In place of calculations or measurements, all entries below give a machine-learned model's estimate of what the named method would yield. Some random noise has been added.

Turning to Mn_i–Bi_B in zinc-blende BAs, the ML-predicted HSE06 E_b (isolated defects minus complex) for neutral defects amounts to 0.53 eV.
Property: segregation energy per atom (most stable interface position minus a position inside the semiconductor); system: the Al2O3/Si(001) interface with substitutional beryllium (remark: an idealized interface; a learned potential made the glass); ML-predicted r²SCAN value: -1.1 eV.
The binding energy (positive if they attract) (between neutral defects) obtained with ML-predicted HSE06 for the Ru-As pair (Ru<sub>i</sub>–As<sub>S</sub>) in cubic ZnS is 3.6 eV.
We report the ML-predicted r²SCAN interface segregation energy for germanium substituting for Si at the interface that Si(001) forms with Zr2Ag (remark: an idealized interface) as -0.26 eV.
Within ML-predicted HSE06, the binding energy (positive if they attract) (between neutral defects) for a H interstitial next to a Cd substitutional on Ge in α-quartz GeO₂ comes to 5.1 eV.
The predicted E_bind (neutral pair from neutral constituents, energy cost of separating the pair) for an interstitial Mo atom next to a Fe-on-Ga substitution (Mo_i–Fe_Ga) in beta-gallium(III) oxide, using ML-predicted HSE06, is 2.7 eV.
For reference, the ML-predicted r²SCAN+rVV10 relaxed separation work for a layer of Pd(111) on a substrate of X2 oxyorthosilicate-type Y2SiO5(001) with a sheet density of 1.1e15 nitrogen atoms per cm² sandwiched between them (remark: this method failed a lab check: a work of adhesion's change between two substrates) is 0.29 J/m^2.
Based on ML-predicted r²SCAN+rVV10, the relaxed work of separation (cost per unit area of detaching the film, with the impurity on the more favourable face) for the W(110)/rock salt-type NbC(110) junction incorporating 7.1e14 atoms/cm² of oxygen (remark: this method has passed no lab check, and failed one on pairs that react) is estimated at about 2.6 J/m^2.
With exchange and correlation described by ML-predicted HSE06, the E_bind (positive means attraction) for neutral pair from neutral constituents for a nearest-neighbor Hf_W–Au_i pair in 2H-tungsten disulfide is 1.89 eV.
Using ML-predicted HSE06, we find that the binding energy (positive if they attract) (between neutral defects) for substitutional Ru on the Ti site complexed with interstitial Cu in anatase TiO2 is about 2.68 eV.
For a system consisting of the W_i defect at the interface between Cr and Ge(111) (remark: an idealized interface), the ML-predicted r²SCAN segregation energy (minimum dopant energy over interface sites minus its energy within the semiconductor) is -3.33 eV.
We report the ML-predicted HSE06 capture energy (drop in energy on adding one neutral interstitial to the neutral cluster) for interstitial chlorine added to a vacancy whose nearest neighbours include two Zn in diamond cubic Si (Fd-3m) as 4.7 eV.
Evaluating the binding energy of the complex (> 0 is attractive) for neutral defects for a phosphorus dopant on an oxygen site adjacent to a tin dopant on a lanthanum site (P<sub>O</sub>–Sn<sub>La</sub>) in rhombohedral perovskite lanthanum aluminate with ML-predicted HSE06 gives about 4.4 eV.
Property: segregation energy (energy change on moving the dopant from inside the semiconductor to its most stable interface site); system: substitutional phosphorus at the plane of contact between Pd3Pb (relaxed from COD 1538795) and SiGe(001) (remark: an idealized interface); ML-predicted r²SCAN value: -1.3 eV.
The ML-predicted HSE06 interstitial trapping energy (energy before capture minus energy after, neutral charge states throughout) for diamond cubic Si (Fd-3m, #227) containing the nitrogen interstitial attached to a cluster of four Bi substituted next to a vacancy is about 0.7 eV.
